ML-r²SCAN predicts that V3MnLa2N2 (space group P3m1) has a bulk over shear modulus of 1.89.

ML-r²SCAN predicts that La6Ge2AsS3 (space group C2/m) has a bulk over shear modulus of 1.68.